Surrogate-model predictions

We ran surrogate r2SCAN+rVV10 on P3221 SiO2(01-11) on R-3m LiCoO2(0001) and found that its work of separation is 1.3 J/m². When the Cmcm YGe(001)/P63/mmc Sr(0001) interface is calculated with surrogate r2SCAN+rVV10, the work of separation is 1.28 J/m². We ran surrogate r2SCAN+rVV10 on the Pnma SrCaSn(100)/Pna21 MgGeN2(100) interface and found that its work of separation is 1.53 J/m². When P6/mmm HfB2(0001) on F-43m AlP(110) is calculated with surrogate r2SCAN+rVV10 (remark: this method failed a lab check: work of separation), the work of separation is 3.1 J/m². When the P-3m1 TiTe2(0001)/I4/mmm KrF2(101) interface is calculated with surrogate r2SCAN+rVV10 (remark: this method failed a lab check: work of separation), the work of separation is 0.42 J/m². We ran surrogate r2SCAN+rVV10 on CoSi(110) (FeSi type) with a Zr(0001) overlayer (remark: this method has passed no lab check, and failed one on pairs that react) and found that its work of separation is 3.9 J/m². We ran surrogate r2SCAN+rVV10 on the Pnma HfSi(110)/I41md NbP(103) interface and found that its work of separation is 2.68 J/m². When the P42/mnm ZnF2(110)/Pbam Ca2SnO4(101) interface is calculated with surrogate r2SCAN+rVV10, the work of separation is 1.2 J/m². We ran surrogate r2SCAN+rVV10 on the P6/mmm VB2(10-11)/Pnma BaCu2Se2(100) interface (remark: this method failed a lab check: work of separation) and found that its work of separation is 1.72 J/m². We ran surrogate r2SCAN+rVV10 on the R-3m Bi4Te3(10-14)/Pnma PbCl2(001) interface and found that its work of separation is 0.35 J/m². When the Pm-3m YZn(100)/I4/mcm W5Si3(110) interface is calculated with surrogate r2SCAN+rVV10, the work of separation is 3.49 J/m². When the Pnma PtSi(100)/P63/mmc Re(10-10) interface is calculated with surrogate r2SCAN+rVV10, the work of separation is 3.87 J/m².